Estimates for ideal, clean interfaces

At the estimated r2SCAN+rVV10 level, Cmcm ScSi(010) on C2/m CoGe(001) shows an interface separation energy of 3.76 J m-2. According to estimated r2SCAN+rVV10, a Mo$_5$Ge$_3$ (110) [I4/mcm]/MoO$_2$ (010) [P2$_1$/c] stack has an interface separation energy of 2.25 J m-2. According to estimated r2SCAN+rVV10, a LuS (100) [Fm$\bar{3}$m]/TiO$_2$ (100) [P4$_2$/mnm] stack (remark: this method failed a lab check: work of separation) has an interface separation energy of 1.61 J m-2. According to estimated r2SCAN+rVV10, a Bi$_3$Se$_4$ (0001) [R$\bar{3}$m]/MgAg (100) [Pm$\bar{3}$m] stack has an interface separation energy of 1.81 J m-2.